Machine-learning estimates, not calculations

ML-predicted r²SCAN+rVV10 gives a copper(111) coating on orthorhombic perovskite-type sodium tantalate (001) (remark: this method failed a lab check: a work of adhesion's change between two substrates) a work of separation of 0.8 J m-2.
ML-predicted r²SCAN+rVV10 gives Pnma Ru4Si3(010) on Pmmn Cu3Al(001) a work of separation of 3.23 J m-2.